Machine-learning estimates, not calculations

At the ML-HSE06 level, the Ga_Hf-In_Hf pair in Hf0.5Zr0.5O2 in hafnia's polar orthorhombic form, with Hf and Zr in alternate (001) planes (remark: shallow levels aren't counted) shows a (0/-2) level measured from the valence band maximum of 1.18 eV.
According to ML-predicted HSE06, interstitial Fe and the Ge-on-In substitution side by side in cubic In2O3 (remark: shallow levels aren't counted) has a ε(+2/+1) above the valence band maximum of 2.22 eV.
At the estimated HSE06 level, Pd at a site normally held by Si paired with Sb substituting for Si at nearest-neighbour distance in diamond cubic Si (Fd-3m) (remark: shallow levels aren't counted) shows a transition level above valence band (+1/0) of 0.52 eV.
At the ML-HSE06 level, Sn on the Ge site next to substitutional Zn on the Ge sublattice in diamond-cubic Ge (Fd-3m) shows a neutral complex dissociation energy of 0.1 eV.
According to estimated HSE06, the Si_Hf-Na_i pair in hafnon (HfSiO4) has a charge-conserving binding energy for Si_Hf(+1) + Na_i(+1) → Si_Hf–Na_i(+2) of 0.57 eV.
At the ML-estimated HSE06 level, Al on Si's site next to interstitial Li in α-quartz SiO2 shows a fixed-charge binding energy (q = +1) of 0.27 eV.
At the ML-HSE06 level, substitutional Y on the Be site adjacent to a single H interstitial in wurtzite BeO (P63mc) shows an energy lowering upon pairing, Y_Be(-1) + H_i(-1) → Y_Be–H_i(-2) of 0.48 eV.
According to estimated HSE06, interstitial Li and an interstitial Li atom on neighbouring sites in monoclinic HfO2 has an association energy for Li_i(-1) + Li_i(+1) → Li_i–Li_i(0) of 0.75 eV.